Wherever a method is named below, the value is a machine-learned estimate of what it would give, not a calculation or measurement. Some random noise has been added.

As for germanium containing S at an interstitial site attached to the PV cluster, the interstitial binding energy (relative to the existing neutral cluster and a distant neutral interstitial, positive if bound) with estimated HSE06 comes out at 3.5 eV.
Our estimated HSE06 estimate of the pair binding strength (energy by which the neutral pair lies below its separate neutral constituents) for a substitutional O atom and the Al_Ge substitutional defect on neighbouring sites in Ge is 2.11 eV.
The estimated HSE06 number for the total association energy (energy released when the vacancy and all dopants come together, all species neutral) of a dopant-vacancy complex of composition As2BeV in silicon is about 5.10 eV.
For the binding energy (drop in energy from two distant neutral defects to one neutral pair) of a defect pair in SiGe, ordered as zinc blende (the real alloy is random) with an extra Cr atom between lattice sites next to the La-on-Ge substitution, estimated HSE06 yields about 1.9 eV.
For the defect-defect binding energy for a defect pair in SiGe (F-43m) with Zr substituting for Ge next to Mg at a site normally held by Si (remark: all defects neutral), the estimated HSE06 value is about 1.84 eV.
Modelling O substituting for Si as a nearest neighbour of one Pd atom in place of a host Si atom in silicon with estimated HSE06, one finds that the pairing energy (isolated neutral defects minus neutral pair, positive if bound) is 2.2 eV.
Next is the nearest-neighbour configuration of Pt substituting for Si and a single Be atom replacing Ge in SiGe, ordered as zinc blende (the real alloy is random), where estimated HSE06 puts the association energy (energy released on pairing, with all species neutral) at 0.54 eV.
Next is interstitial O paired with interstitial F at nearest-neighbour distance in SiGe, ordered as zinc blende (the real alloy is random) (remark: all defects neutral), where estimated HSE06 puts the defect-pair binding energy at 1.1 eV.
The estimated HSE06 data give the vacancy-dopant cluster binding energy (amount by which the neutral cluster lies below all its isolated neutral parts) for a vacant site bordered by one Se and two Mg in substitutional positions in Si as 6.6 eV.
Estimated HSE06 interstitial trapping energy (energy before capture minus energy after, neutral charge states throughout) for one Co atom in an interstitial position added to a cluster of two Mg substituted next to a vacancy in silicon: 2.6 eV.
The complex binding energy (sum of the two neutral formation energies minus that of the neutral pair) for a defect pair in germanium with an extra Mn atom between lattice sites next to Ru occupying one Ge site, according to estimated HSE06, is 1.8 eV.
Estimated HSE06 neutral-pair binding energy for a single Se atom replacing Si with Br on the Si sublattice as its nearest neighbour in silicon: 2.66 eV.
Turning to Si containing substitutional Ta and a single H interstitial as nearest neighbours (remark: all defects neutral), the estimated HSE06 pairwise binding energy amounts to about 2.00 eV.
We report the estimated HSE06 pair dissociation energy (energy needed to split the neutral pair into isolated neutral defects) for substitutional S with the Sc_Si substitutional defect as its nearest neighbour in silicon as 3.0 eV.
The estimated HSE06 result for the total binding energy (neutral cluster relative to all its separate neutral parts, positive if bound) of a vacancy decorated with one Zn and one C on adjacent substitutional sites in silicon is 2.5 eV.
This section concerns the As3SbV cluster in silicon, whose cluster binding energy (isolated neutral vacancy and dopants minus the neutral cluster) in estimated HSE06 is about 6.83 eV.
